Calculated results with some random noise added

| Formula | Case | Method | Remark | Binding energy (positive if they attract) (Ti_Hf(0) + v_Hf(-2) → Ti_Hf–v_Hf(-2)) [eV] |
|---|---|---|---|---|
| m-HfO2 | Ti-on-Hf substitution and a single Hf vacancy side by side | approximate HSE06 | the host may rearrange around Ti_Hf–v_Hf(-2); Ti_Hf–v_Hf can rearrange into a lower defect; the host may rearrange around v_Hf(-2) | 0.82 |